Learned estimates of DFT results for possibly hypothetical materials

Within ML-r²SCAN+rVV10, ordered Sn<sub>3</sub>AsTe<sub>1.5</sub>S<sub>0.5</sub> (No. 36) is found to have an interband part of Im ε(ω) at a photon energy of 5 eV of 4.48. Sc<sub>3</sub>Ti<sub>3</sub>Bi<sub>4</sub>Sb<sub>2</sub>P<sub>6</sub> (No. 25) was studied in ML-r²SCAN+rVV10, where its interband part of Im ε(ω) at a photon energy of 5 eV equals 9.2. Rh2PSb (P21/m) was studied in ML-r²SCAN, where its interband part of Im ε(ω) at a photon energy of 5 eV equals 11.7. Within ML-r²SCAN, Sc<sub>4</sub>Mn<sub>2</sub>Cr<sub>3</sub>Co<sub>3</sub>N<sub>3</sub> (No. 21) is found to have an interband part of Im ε(ω) at a photon energy of 5 eV of 7.88. Within ML-r²SCAN, Mg<sub>2</sub>ScPt<sub>4</sub>Si<sub>3</sub> (No. 115) is found to have an interband part of Im ε(ω) at a photon energy of 5 eV of 7.83. Within ML-r²SCAN, Sc<sub>3</sub>Cu<sub>4</sub>As<sub>4</sub> (No. 71) is found to have an interband part of Im ε(ω) at a photon energy of 5 eV of 9.0. MgCoNiGa (No. 216) was studied in ML-r²SCAN, where its interband part of Im ε(ω) at a photon energy of 5 eV equals 8.6. Within ML-r²SCAN, ZnBi<sub>2</sub>Pt<sub>2</sub>Rh<sub>3</sub> (No. 12) is found to have an interband part of Im ε(ω) at a photon energy of 5 eV of 8.20. Rh<sub>4</sub>AsGe (No. 123) was studied in ML-r²SCAN, where its interband part of Im ε(ω) at a photon energy of 5 eV equals 7.76. Er16V9Co3Ag4 (P4/mmm) was studied in ML-r²SCAN, where its interband part of Im ε(ω) at a photon energy of 5 eV equals 6.14. Within ML-r²SCAN, CaAl<sub>2</sub>Sn<sub>2</sub> (No. 129) is found to have an interband part of Im ε(ω) at a photon energy of 5 eV of 4.75. Within ML-r²SCAN, Pd<sub>2</sub>Ag<sub>2</sub>Bi (No. 127) is found to have an interband part of Im ε(ω) at a photon energy of 5 eV of 5.73. HfAg (P4/nmm) was studied in ML-r²SCAN, where its interband part of Im ε(ω) at a photon energy of 5 eV equals 7.23. Mg<sub>2</sub>Rh<sub>2</sub>Al (No. 127) was studied in ML-r²SCAN, where its interband part of Im ε(ω) at a photon energy of 5 eV equals 6.62. SrAsPd<sub>8</sub>Se<sub>5</sub> (No. 193) was studied in ML-r²SCAN, where its interband part of Im ε(ω) at a photon energy of 5 eV equals 5.89. La<sub>8</sub>B<sub>3</sub>Os<sub>2</sub> (No. 65) was studied in ML-r²SCAN, where its interband part of Im ε(ω) at a photon energy of 5 eV equals 6.36. Pt<sub>2</sub>CrTiO<sub>6</sub> (No. 6) was studied in ML-r²SCAN+U, where its interband part of Im ε(ω) at a photon energy of 5 eV equals 6.91. NdAlBi2 (I4/mcm) was studied in ML-r²SCAN+rVV10, where its interband part of Im ε(ω) at a photon energy of 5 eV equals 8.5. Within ML-r²SCAN, Y<sub>2</sub>Pd<sub>9</sub>Ti (No. 123) is found to have an interband part of Im ε(ω) at a photon energy of 5 eV of 8.5. Within ML-r²SCAN, Mn2TaP (Fm-3m) is found to have an interband part of Im ε(ω) at a photon energy of 5 eV of 14.3. Within ML-r²SCAN, ErNiIn (No. 189) is found to have an interband part of Im ε(ω) at a photon energy of 5 eV of 6.58. V<sub>12</sub>ReOs<sub>3</sub> (No. 65) was studied in ML-r²SCAN, where its interband part of Im ε(ω) at a photon energy of 5 eV equals 13.2. Fe<sub>3</sub>Sc<sub>2</sub>Se<sub>2</sub> (No. 166) was studied in ML-r²SCAN, where its interband part of Im ε(ω) at a photon energy of 5 eV equals 7.59. Within ML-r²SCAN, TaVSiIn (No. 186) is found to have an interband part of Im ε(ω) at a photon energy of 5 eV of 12.7. Ba<sub>3</sub>Cd<sub>8</sub>Ge<sub>4</sub> (No. 139) was studied in ML-r²SCAN, where its interband part of Im ε(ω) at a photon energy of 5 eV equals 4.84. Sc<sub>2</sub>NiRu<sub>3</sub> (No. 123) was studied in ML-r²SCAN, where its interband part of Im ε(ω) at a photon energy of 5 eV equals 11.7. CdSb$_2$SrYb (Cmc2$_1$) was studied in ML-r²SCAN+rVV10, where its interband part of Im ε(ω) at a photon energy of 5 eV equals 8.37. Mo<sub>8</sub>AlSi<sub>15</sub> (No. 99) was studied in ML-r²SCAN, where its interband part of Im ε(ω) at a photon energy of 5 eV equals 22.8. Ba<sub>2</sub>NiIn<sub>2</sub> (No. 12) was studied in ML-r²SCAN, where its interband part of Im ε(ω) at a photon energy of 5 eV equals 3.82. Sm<sub>2</sub>CuGe<sub>6</sub> (No. 38) was studied in ML-r²SCAN, where its interband part of Im ε(ω) at a photon energy of 5 eV equals 8.8. InTiTe2 (R-3m) was studied in ML-r²SCAN, where its interband part of Im ε(ω) at a photon energy of 5 eV equals 8.13. Mg<sub>8</sub>GeBi<sub>2</sub> (No. 12) was studied in ML-r²SCAN, where its interband part of Im ε(ω) at a photon energy of 5 eV equals 3.26.